ML estimates (not first-principles results)

[ML-DFT (r2SCAN)] Ag2FeInSe4 (space group Pmn21): shear modulus = 12.6 GPa
[ML-r2SCAN+rVV10] YbDyGe6SO (space group P2_1, monoclinic): mean lattice thermal conductivity with one isotope of each element at 300 K by the Boltzmann equation in r2SCAN = 5.1 W/(m K)